Q: What does ML-r²SCAN give for KSb3Se3 in P63/m?
A: The predicted band gap is 0.73 eV.

Q: What does ML-r²SCAN+U give for Ca$_2$Gd$_2$TiTeRu$_2$O$_{12}$ in P$\bar{1}$, No. 2?
A: The electron effective mass is 3.8 m_e.

Task: estimate the ML-r²SCAN+rVV10 with HSE06 band edges result for BaHBr(001)/hexagonal GaN(10$\bar{1}$0).
Answer: valence offset (film less substrate) -0.34 eV

Task: estimate the ML-r²SCAN, quasi-harmonic to first order result for Sr$_6$Mn$_5$O$_{15}$ in R32, No. 155.
Answer: mean linear thermal expansion at 300 K by r2SCAN 11.3 10⁻⁶/K

Q: What does ML-r²SCAN give for amorphous Fe73Co17Nb10 (remark: a learned potential made the glass)?
A: The density is 8.01 g/cm³.

Task: estimate the ML-r²SCAN result for the I_Au–Au_I double antisite in RbAu(IO$_3$)$_4$ in C2, No. 5 (charge: 0).
Answer: energy to exchange two nearby atoms 1.74 eV

Task: estimate the ML-r²SCAN result for the Ir$_4$Pd$_4$Ge (110) surface in I4/mmm, No. 139.
Answer: work function 5.03 eV

Q: What does an ML model of the study of adsorption in HSE06 (starting from r²SCAN's structures) give for the YZr$_2$B$_6$ (0001) surface in P6/mmm, No. 191?
A: The adsorption energy of H by HSE06 is -1.23 eV.